# Surrogate-model predictions for known or invented materials

When amorphous 70.8In$_{2}$O$_{3}$–17.9Ga$_{2}$O$_{3}$–11.3SiO$_{2}$ (mol%) is calculated with ML-r2SCAN+rVV10 (remark: a learned potential made the glass), the Young's modulus (Y) is 107 GPa. When amorphous 43.1ZrO$_{2}$–37.1HfO$_{2}$–10.8Al$_{2}$O$_{3}$–9Ta$_{2}$O$_{5}$ (mol%) is calculated with ML-r2SCAN+rVV10 (remark: a learned potential made the glass), the Young's modulus (Y) is 136 GPa. When amorphous 50.9SiO$_{2}$–33.5MgO–9.2B$_{2}$O$_{3}$–6.4La$_{2}$O$_{3}$ (mol%) is calculated with ML-r2SCAN+rVV10 (remark: a learned potential made the glass), the Young's modulus (Y) is 77 GPa. When a-Fe$_{58}$Ni$_{26}$B$_{11}$Si$_{5}$ is calculated with ML-r2SCAN (remark: a learned potential made the glass; the modulus is about 15% above a fully relaxed glass's), the Young's modulus (Y) is 148 GPa. We ran ML-r2SCAN+rVV10 on amorphous B61Al28Mg8Si3 oxynitride with 25% N (remark: a learned potential made the glass) and found that its Young's modulus (Y) is 88 GPa. When a-InO$_{1.186}$N$_{0.209}$ is calculated with ML-r2SCAN+rVV10 (remark: a learned potential made the glass), the Young's modulus (Y) is 108 GPa. When amorphous Ta69Ti18Y13 oxide is calculated with ML-r2SCAN+rVV10 (remark: a learned potential made the glass), the Young's modulus (Y) is 97 GPa. We ran ML-r2SCAN on a-W$_{81}$Na$_{14}$Zr$_{5}$ (remark: a learned potential made the glass; the modulus is about 15% above a fully relaxed glass's) and found that its Young's modulus (Y) is 124 GPa. We ran ML-r2SCAN+rVV10 on amorphous 56GeO$_{2}$–44SiO$_{2}$ (mol%) (remark: a learned potential made the glass) and found that its Young's modulus (Y) is 53 GPa. When amorphous Si88B12 oxynitride with 27% N is calculated with ML-r2SCAN+rVV10 (remark: a learned potential made the glass), the Young's modulus (Y) is 99 GPa. We ran ML-r2SCAN+rVV10 on a-Si$_{0.89}$Zr$_{0.11}$O$_{0.918}$N$_{0.721}$ (remark: a learned potential made the glass) and found that its Young's modulus (Y) is 143 GPa. We ran ML-r2SCAN+rVV10 on a-Si$_{0.77}$B$_{0.23}$O$_{0.064}$N$_{1.214}$ (remark: a learned potential made the glass) and found that its Young's modulus (Y) is 238 GPa. When melt-quenched amorphous Si0.95B0.05OxNy (N/(N+O) = 0.87) is calculated with ML-r2SCAN+rVV10 (remark: a learned potential made the glass), the Young's modulus (Y) is 239 GPa. We ran ML-r2SCAN+rVV10 on a-Sb$_{30}$As$_{4}$Se$_{66}$ (remark: a learned potential made the glass) and found that its Young's modulus (Y) is 19 GPa. We ran ML-r2SCAN+rVV10 on a-Mg$_{15}$Ge$_{7}$Sb$_{49}$Te$_{29}$ (remark: a learned potential made the glass) and found that its Young's modulus (Y) is 32 GPa. When amorphous Sn73Zr15In12 oxide is calculated with ML-r2SCAN+rVV10 (remark: a learned potential made the glass), the Young's modulus (Y) is 128 GPa.